* amorphous Ge0.9Dy0.1O1.95 on monolayer MoS2: ML-r²SCAN with hybrid band edges (remark: a learned potential made the glass; this method failed a lab check; 4f levels left out) conduction-band offset (Ge0.9Dy0.1O1.95 minus MoS2) 0.78 eV
* Re(0001) on NaTaO3(120) (orthorhombic perovskite structure): ML-r²SCAN+rVV10 (remark: this method failed a lab check) work of separation 1.21 J/m^2
* stannite Cu2MnGeSe4 (001), from the bulk band edges: ML-r2SCAN meta-GGA IP 4.91 eV
* HfVGaN (10-13) in P-3m1, no. 164: ML-r2SCAN meta-GGA surface energy per unit area 1.88 J/m^2
* monolayer SnS2 contacted by Cu (110): ML-r²SCAN+rVV10 with HSE06 band edges (remark: this method failed a lab check) Schottky barrier to the conduction band 0.56 eV
* YIn contact to SiGe (100): ML-r²SCAN with HSE06 band edges (remark: this method failed a lab check) Schottky barrier to the conduction band 0.33 eV
* Tl2Cr2TeSO12 in P-31c, no. 163: ML-r²SCAN+U effective mass of a hole (m*_h) 4.5 m_e
* ordered MnTe0.125S0.875 in F-43m, no. 216: ML-r2SCAN meta-GGA ε_∞ 5.84